Machine-learning estimates, not calculations

formula	theory	work of separation [J/m^2]
film of ζ-Fe2N-type V2C (111) on tetragonal Ta2Se (001)	estimated r²SCAN+rVV10	1.9
film of 3C-Ag (100) on rhombohedral LiPb (10-11)	estimated r²SCAN+rVV10	1.4